A machine-learned model estimated all of the following values to approximate the stated functional; they are not calculations or measurements. Some random noise has been added.

With estimated r2SCAN+rVV10, the relaxed separation work for an overlayer of Cr(110) on Pb-ended PbTiO3(100) (tetragonal perovskite structure) with 13.3 O atoms per square nanometre at the buried interface (remark: this method failed a lab check: a work of adhesion's change between two substrates) is about 0.8 J/m².
We consider a film of Ag(001) on tetragonal zirconia-type ZrO2(101) with 4.4 atoms of Al per square nanometre at the interface (remark: this method failed a lab check: a work of adhesion's change between two substrates), for which the estimated r2SCAN+rVV10 relaxed separation energy per unit area is 1.1 J/m².
The value we adopt for the estimated r2SCAN+rVV10 work of adhesion (energy per area to part the interface into relaxed surfaces, leaving the impurity where the energy is lower) of the interface between Pb(001) and C40-type TaSi2(11-21) containing 1 ML of F (remark: this method has passed no lab check, and failed one on pairs that react) is 0.44 J/m².
Within the estimated r2SCAN approximation, the impurity-modified work of separation for Pd(001) deposited over 3.4 atoms/nm² of F on cubic perovskite-type SrMoO3(110) (remark: not checked against measurements) takes the value 0.70 J/m2.
The value we adopt for the estimated r2SCAN+rVV10 relaxed work of separation of the Al(001)/MoSi2(001) (molybdenum disilicide structure) interface with P at a coverage of 1 ML (remark: this method has passed no lab check, and failed one on pairs that react) is about 1.5 J/m2.
